Estimates from a network trained on simulations (not first-principles results)

At the ML-r2SCAN with HSE06 band edges level, a missing sulfur atom (V$_{\mathrm{S}}$) in InS (indium(II) sulfide) in I4/mmm, no. 139 (in the growth that favours it most) (remark: further charges may be stable) shows a formation energy (E$_{F}$ = E$_{g}$/2) of 0.3 eV.

According to ML-DFT-r2SCAN, ordered GaSe$_{0.75}$S$_{0.25}$ in P2$_{1}$/m, no. 11 has a formation energy of -0.7 eV/atom.

At the ML-r2SCAN with HSE06's shift level, glassy Ge$_{0.11}$Sb$_{0.63}$S$_{0.26}$ (remark: a learned potential made the glass; this method failed a lab check) shows an estimated E$_{g}$ (Tauc) of 0.3 eV.

At the ML-r2SCAN+rVV10 level, glassy Ge$_{0.5}$As$_{0.18}$Te$_{0.05}$Se$_{0.27}$ (remark: a learned potential made the glass) shows an E of 39 GPa.

According to ML-r2SCAN+rVV10, TlPdF$_{4}$ in C2/c, no. 15 has an average LTC at 300 K excluding isotope scattering, from r2SCAN Boltzmann transport calculations of 0.9 W m-1 K-1.

At the ML-r2SCAN+rVV10 with HSE06 band edges level, tetragonal Ba$_{2}$SnO$_{4}$(001)/rhombohedral AlF$_{3}$(01-12) shows a valence band offset (film relative to the substrate) of 6.7 eV.

At the ML-r2SCAN+rVV10 with HSE06 band edges level, tetragonal Ba$_{3}$In$_{2}$O$_{6}$(001)/cubic HfO$_{2}$(111) shows a valence band offset (film relative to the substrate) of 0.7 eV.

According to an ML model of a dielectric-dependent hybrid + SOC, the Pb$_{0.5}$Sr$_{0.5}$SnO$_{3}$/LaScO$_{3}$ heterojunction on LaGa$_{0.5}$Sc$_{0.5}$O$_{3}$(001) (remark: this method failed a lab check) has a valence band offset (first layer relative to the second layer) of 0.5 eV.

At the ML-DFT-r2SCAN level, the crystalline MoTaN$_{2}$/amorphous HfO$_{2}$ interface, with 7 interfacial O atoms per nm² (remark: a learned potential made the glass; this method failed a lab check) shows an EWF of 5.1 eV.

According to ML-DFT-r2SCAN, minrecordite CaZn(CO$_{3}$)$_{2}$ has an estimated E$_{g}$ of 4.8 eV.

At the ML-HSE06 + SOC level, the GaP/Ga$_{0.6875}$In$_{0.3125}$P heterojunction on GaP$_{0.625}$Sb$_{0.375}$(001) (remark: this method failed a lab check) shows a valence band offset (first layer relative to the second layer) of 0.1 eV.

According to ML-DFT-r2SCAN, a neutral missing nitrogen atom (V$_{\mathrm{N}}$) in MgSnN$_{2}$ (magnesium tin nitride) in I-42d, no. 122 (N-rich) has a defect formation energy of 1.8 eV.

According to ML-r2SCAN+rVV10, palmierite-type Sr$_{3}$V$_{2}$O$_{8}$(0001)/monoclinic Nb$_{2}$O$_{5}$(100) (remark: this method failed a lab check) has a W$_{sep}$ of 0.9 J m-2.

At the ML-DFT-r2SCAN level, MnAgB in P2$_{1}$/m, no. 11 shows an estimated E$_{g}$ of 0.0 eV.

At the ML-DFT-r2SCAN level, Sc$_{2}$CoPdRh in Pmc2$_{1}$, no. 26 shows a formation energy of -0.7 eV/atom.

At the ML-DFT-r2SCAN level, Gd$_{3}$MgZrBeO$_{8}$ in Pmm2, no. 25 shows an incompressibility of 159 GPa.

At the ML-DFT-r2SCAN level, glassy Ga$_{0.56}$Al$_{0.44}$O$_{1.5}$ (remark: a learned potential made the glass) shows an estimated band gap including tail states of 3.4 eV.

At the ML-r2SCAN with hybrid band edges level, the amorphous Al$_{2}$O$_{3}$/InGaSb$_{2}$ heterojunction (remark: a learned potential made the glass; this method failed a lab check) shows a conduction band offset (CBO, barrier for electrons) of 3.1 eV.

According to ML-r2SCAN+rVV10 with HSE06 band edges, Pm-3m RbCaF3(100) on R-3m CdCN2(01-12) has a valence band offset (film relative to the substrate) of -3.6 eV.

According to ML-RPBE, an Y$_{6}$Mg$_{5}$Al$_{10}$Ni$_{2}$(011) slab in Immm, no. 71 has an adsorption energy of atomic hydrogen at the GGA-RPBE level of -0.6 eV.

According to ML-r2SCAN+rVV10, HfCr2Ga2As2Se2S10 in C2/m (at 300 K) has a lattice thermal conductivity κ$_{l}$ in the absence of isotopic disorder of 4 W m-1 K-1.

At the ML model of a learned potential level, glassy Ge$_{0.14}$As$_{0.17}$Te$_{0.21}$S$_{0.48}$ shows a specific mass of 3.6 g/cm³.

According to ML-r2SCAN+rVV10, a LiMgHgBi(110) slab in F-43m, no. 216 has a surface energy of 0.5 J m-2.

According to ML-r2SCAN+rVV10, Ba2CeBe2As4 in C2/m has a valence-band hole effective mass of 0.8 mₑ.